Rough figures, taken from calculations and perturbed at random

| compound | space group | case | method | remark | result |
|---|---|---|---|---|---|
| argutite (GeO2) | - | N at an O site | approximate HSE06 | the host may rearrange around N_O(+4) | +4/0 level, VBM-referenced 0.91 eV |
| wurtzite AlN | - | Y on Al's site next to Zr on Al's site | approximate HSE06 | - | reaction energy gain for Y_Al(0) + Zr_Al(+1) → Y_Al–Zr_Al(+1) -0.39 eV |
| wurtzite BeO | - | He(i) in the 0 charge state | approximate r2SCAN | - | rate-limiting migration barrier (along [0 0 1]) 1.79 eV |
| Si3N4 | - | diffusing La interstitials in the +3 charge state, β-phase | approximate HSE06 | - | activation energy for migration (along [0 0 1]) 0.16 eV |
| 4H-silicon carbide | #186 | complex of vanadium replacing Si and P replacing C | approximate HSE06 hybrid DFT | - | pairing energy (positive = bound) for P_C^{+1} + vanadium_Si^{0} -> (P_C-vanadium_Si)^{+1} 0.59 eV |
| crystalline InGaZnO4, with Ga and Zn ordered in rows | - | nearest-neighbor pair of a Li_Zn substitution and an Al_Zn substitution | approximate HSE06 | - | position of the +1/0 level above the VBM 0.32 eV |
| diamond cubic Si | Fd-3m | B on Si's site next to Pt on Si's site | approximate HSE06 | - | thermodynamic charge transition level (+1/0) from the valence band 0.44 eV |
| BN | P63/mmc | migration of interstitial W, hexagonal, charge +2, unpaired electrons: 2 | approximate r2SCAN | - | migration barrier (within the (0 0 1) plane) 2.09 eV |
| HfO2 | Pca21 | substitutional Al on the Hf site and Ti at a site normally held by Hf side by side | approximate HSE06 | the host may rearrange around Al_Hf–Ti_Hf(+1) | (+1/0) level measured from the valence band maximum 0.63 eV |
| monoclinic ZrO2 | P21/c | nearest-neighbor pair of a Si_Zr substitution and hafnium in place of one zirconium atom | approximate HSE06 | - | binding energy of the 0 complex -0.01 eV |
| La2O3 | P-3m1 | Ti migration by the vacancy mechanism, hexagonal, on La's site, paired with a vacancy of La, charge -2 | approximate r2SCAN | - | migration barrier (within the (0 0 1) plane) 2.3 eV |
| rutile SnO2 | - | In at a site normally held by Sn in the first coordination shell of Ga at a site normally held by Sn | approximate HSE06 | the host may rearrange around Ga_Sn–In_Sn(0) | transition level above valence band (0/-1) 1.05 eV |
| hafnon, HfSiO4 | - | V_Si defect and the O vacancy on neighbouring sites | approximate HSE06 | the host may rearrange around v_O–v_Si(+1); v_O–v_Si can rearrange into a lower defect | +1/-2 thermodynamic level below the CBM 4.58 eV |
| bixbyite In2O3 | - | Ga_In substitutional defect directly beside substitutional N on the O site | approximate HSE06 | - | binding energy with pair and constituents neutral 0.41 eV |
| 3C-GaP | - | O_P-V_P complex | approximate HSE06 | the host may rearrange around O_P–v_P(+2); the host may rearrange around O_P–v_P(0); O_P–v_P can rearrange into a lower defect | energy of the +2/0 transition below the conduction band bottom 1.68 eV |
| MgO | Fm-3m | N on O's site next to a vacancy of O | approximate HSE06 | - | +1/0 charge-state transition energy above the VBM 2.96 eV |